Estimates, from a fitted model

# ML-estimated volume per atom V₀ [Å³/atom]; ML-estimated thermal conductivity [W/mK]
GaSe4Cl4: 29.6 0.84
Ta9V3FeTe24Se2: 25.8 1.23
Na2Cd2Se3O12: 13.82 2.20
Li2La3SbO8: 13.11 1.82
MnPdPt4As: 15.28 16.1
C4F9LiO3S: 12.94 1.21
Ba21Bi18Be4: 39.5 0.77
Cs3EuSi3H2O10: 16.47 2.00